Calculated results with some random noise added

approximate HSE06 predicts that interstitial Cr beside B in place of one Si atom in diamond cubic Si in Fd-3m has a charge-neutral pair binding energy of 1.87 eV.

approximate HSE06 gives substitutional Si on the Hf sublattice beside Sc substituting for Hf in monoclinic HfO2 an energy lowering upon pairing, Sc_Hf(-1) + Si_Hf(-1) → Sc_Hf–Si_Hf(-2) of 0.08 eV.

approximate HSE06 gives Al on Ga's site next to Sn on Ga's site in wurtzite GaN a neutral binding energy of 0.54 eV.

approximate HSE06 predicts that a complex of one Si atom in place of a host Ga atom and Li on the Zn sublattice at nearest-neighbour separation in InGaZnO4 in P2/m (an ordered alloy) has a binding energy evaluated at the valence band's top of -0.01 eV.